formula  symmetry  system  method  percentage contribution of four-phonon processes to the scattering of heat-carrying phonons
Ba3Mn2SiO9  #194  at a temperature of 300 K  ML-r2SCAN+U  5.1
BaYLiSe3  #62  at a temperature of 300 K  ML-r2SCAN+rVV10  8